| crystal | symmetry | theory | predicted band gap [eV] |
|---|---|---|---|
| (H5O2)(ClF4) | P21/c | ML-r2SCAN+rVV10 | 5.0 |
| K2Mg2S3 | P21/c | ML-r2SCAN | 3.5 |